Estimated by a model fitted to DFT

ZnSe, Beᵢ diffusion, neutral by estimated r²SCAN => migration barrier 0.77 eV
CuAu-I ordered InGaAs₂ (No. 115), complex of an interstitial lithium atom and gallium-site zinc, ordered arrangement of the alloy atoms by ML-HSE06 => association energy (positive means attraction) for (Zn_{Ga}–Liᵢ)⁰ formed from Zn_{Ga}⁻¹ + Liᵢ⁺¹ 0.39 eV